Surrogate-model predictions

[estimated r2SCAN+rVV10] CoGa(110) covered by MgAg(100): work of separation = 2.17 J/m²
[estimated r2SCAN+rVV10] NdAlO3(0001) covered by Ge2ON2(010): work of separation = 2.26 J/m²